Neural-network predictions for known or invented materials:

Calculations on Ag3V on amorphous SiO2 with ML-r²SCAN (remark: a learned potential made the glass) yield an unrelaxed Wad of 0.2 J m-2.
Calculations on crystalline OsC on amorphous ZrO2 with 7 O/nm² between them with ML-r²SCAN (remark: a learned potential made the glass) yield an unrelaxed Wad of 2.5 J m-2.
With ML-r²SCAN, we obtain for IrAl on amorphous Al2O3 (remark: a learned potential made the glass) an unrelaxed Wad of 2.1 J m-2.
Calculations on RhY on amorphous SiO2 with ML-r²SCAN (remark: a learned potential made the glass) yield an unrelaxed Wad of 2.0 J m-2.
With ML-r²SCAN, we obtain for WSi3 on amorphous SiO2 (remark: a learned potential made the glass) an unrelaxed Wad of 0.5 J m-2.
Calculations on largely disordered Ta3Ir on amorphous ZrO2, interfacial oxygen 7 nm⁻² with ML-r²SCAN (remark: a learned potential made the glass) yield an unrelaxed Wad of 3.3 J m-2.
With ML-r²SCAN, we obtain for Mo3Ru on amorphous Al2O3, interfacial oxygen 7 nm⁻² (remark: a learned potential made the glass) an unrelaxed Wad of 2.0 J m-2.
With ML-r²SCAN, we obtain for W3V on amorphous HfO2 (remark: a learned potential made the glass) an unrelaxed Wad of 3.1 J m-2.
With ML-r²SCAN, we obtain for crystalline Zr3Pb on amorphous Al2O3 with 7 O/nm² between them (remark: a learned potential made the glass) an unrelaxed Wad of 2.5 J m-2.
Calculations on crystalline Zr3WN4 on amorphous Al2O3 with ML-r²SCAN (remark: a learned potential made the glass) yield an unrelaxed Wad of 1.2 J m-2.
Calculations on Nb3Pb on amorphous ZrO2 with ML-r²SCAN (remark: a learned potential made the glass) yield an unrelaxed Wad of 1.2 J m-2.
Calculations on Os3Mn on amorphous HfSiO4 with ML-r²SCAN (remark: a learned potential made the glass) yield an unrelaxed Wad of 1.2 J m-2.